These calculated values have been blurred a little, so none is exact

## GaN, Be replacing Ga
approximate HSE06 results
transition level ε(0/1−) measured from the VBM: 0.17 eV

## c-In2O3, Zr replacing In complexed with N replacing O
approximate HSE06 results
transition level ε(2+/0) measured from the VBM: 1.84 eV